Predictions of a model fitted to DFT for known or invented materials:

## AlN(11-20) covered by FePt(001)
ML-r2SCAN+rVV10 with HSE06 band edges results
remark: this method failed a lab check
hole barrier height: 2.85 eV

## PbSe(100) covered by hexagonal C(0001)
ML-r2SCAN+rVV10 with HSE06 band edges results
remark: this method failed a lab check
hole barrier height: 0.14 eV

## P63/mmc Ti(0001) on C2/c V2Se9(110)
ML-r2SCAN+rVV10 with HSE06 band edges results
remark: this method failed a lab check
hole barrier height: 0.80 eV

## Ag2SiS3(001) covered by SmRh(100)
ML-r2SCAN+rVV10 with HSE06 band edges results
remark: this method failed a lab check; 4f levels left out
hole barrier height: 1.83 eV

## SrCaGe(101) covered by YCu5(11-21)
ML-r2SCAN+rVV10 with HSE06 band edges results
remark: this method failed a lab check
hole barrier height: 0.45 eV

## P4/mmm MnGa(001) on Pnma Sr3SiO(010)
ML-r2SCAN+rVV10 with HSE06 band edges results
remark: this method failed a lab check
hole barrier height: -0.20 eV

## TiO2(100) [P42/mnm] covered by HfTe3(001)
ML-r2SCAN+rVV10 with HSE06 band edges results
remark: this method failed a lab check
hole barrier height: 2.76 eV

## monoclinic Al2O3(100) covered by Mg(10-11)
ML-r2SCAN+rVV10 with HSE06 band edges results
remark: this method failed a lab check
hole barrier height: 4.94 eV

## P-3m1 PtSe2(0001) on R3m GeTe(11-20)
ML-r2SCAN+rVV10 with HSE06 band edges results
remark: this method failed a lab check
hole barrier height: 0.03 eV

## La4O4Se3(110) covered by Ag(100)
ML-r2SCAN+rVV10 with HSE06 band edges results
remark: this method failed a lab check
hole barrier height: 1.41 eV

## CdZnTe2(100) [zincblende (110)] covered by AuSn(10-10)
ML-r2SCAN+rVV10 with HSE06 band edges results
remark: this method failed a lab check
hole barrier height: 0.66 eV

## NiSi3P4(102) covered by Nb3Pt(100)
ML-r2SCAN+rVV10 with HSE06 band edges results
remark: this method failed a lab check
hole barrier height: 0.48 eV

## BaSe3(100) covered by NbSb2(20-1)
ML-r2SCAN+rVV10 with HSE06 band edges results
remark: this method failed a lab check
hole barrier height: 0.98 eV

## BeSiN2(010) covered by CoSi(100)
ML-r2SCAN+rVV10 with HSE06 band edges results
remark: this method failed a lab check
hole barrier height: 3.02 eV

## I4/mcm Ta2Ni(110) on P-3m1 PtS2(0001)
ML-r2SCAN+rVV10 with HSE06 band edges results
remark: this method failed a lab check
hole barrier height: 0.41 eV

## Si3Ge(110) [diamond structure (100)] covered by WSi2(001)
ML-r2SCAN+rVV10 with HSE06 band edges results
remark: this method failed a lab check
hole barrier height: 0.33 eV

## Cu2ZnGeS4(001) covered by Ni3S2(01-12)
ML-r2SCAN+rVV10 with HSE06 band edges results
remark: this method failed a lab check
hole barrier height: 0.80 eV

## Pbcn Mo2C(010) on Cm ScAl3N4(010) [wurtzite (11-20)]
ML-r2SCAN+rVV10 with HSE06 band edges results
remark: this method failed a lab check
hole barrier height: 3.03 eV

## In2Se3(10-10) covered by TiN(100)
ML-r2SCAN+rVV10 with HSE06 band edges results
remark: this method failed a lab check
hole barrier height: 1.47 eV

## Ba3P4(010) covered by Ni3Se2(10-11)
ML-r2SCAN+rVV10 with HSE06 band edges results
remark: this method failed a lab check
hole barrier height: 0.39 eV

## PbTi3O7(001) covered by SiTe2(10-10)
ML-r2SCAN+rVV10 with HSE06 band edges results
remark: this method failed a lab check
hole barrier height: 1.79 eV

## Cu2HgGeS4(001) covered by HfMo2(100)
ML-r2SCAN+rVV10 with HSE06 band edges results
remark: this method failed a lab check
hole barrier height: 0.45 eV

## tetragonal BaTiO3(110) covered by SrAg5(0001)
ML-r2SCAN+rVV10 with HSE06 band edges results
remark: this method failed a lab check
hole barrier height: 3.25 eV

## Sr2Si(001) covered by YGa2(0001)
ML-r2SCAN+rVV10 with HSE06 band edges results
remark: this method failed a lab check
hole barrier height: 0.40 eV

## GaSb(110) covered by NbP(001)
ML-r2SCAN+rVV10 with HSE06 band edges results
remark: this method failed a lab check
hole barrier height: 0.07 eV

## SrSe(100) covered by PtCoO2(0001)
ML-r2SCAN+rVV10 with HSE06 band edges results
remark: this method failed a lab check
hole barrier height: 2.39 eV

## CaZn2As2(0001) covered by NiGe(101)
ML-r2SCAN+rVV10 with HSE06 band edges results
remark: this method failed a lab check
hole barrier height: 0.33 eV

## CaO(100) covered by Ti(0001)
ML-r2SCAN+rVV10 with HSE06 band edges results
remark: this method failed a lab check
hole barrier height: 4.52 eV

## P4/mmm NbRu(111) on P-3m1 CaCd2P2(10-11), fit 3
ML-r2SCAN+rVV10 with HSE06 band edges results
remark: this method failed a lab check
hole barrier height: 1.04 eV

## Pm-3m LuMg(110) on P-3m1 MgI2(0001)
ML-r2SCAN+rVV10 with HSE06 band edges results
remark: this method failed a lab check
hole barrier height: 3.49 eV

## Lu2WO6(001) covered by Pt(111)
ML-r2SCAN+rVV10 with HSE06 band edges results
remark: this method failed a lab check
hole barrier height: 3.08 eV

## TlSbTe2(10-14) covered by LaNi2(110)
ML-r2SCAN+rVV10 with HSE06 band edges results
remark: this method failed a lab check
hole barrier height: 0.12 eV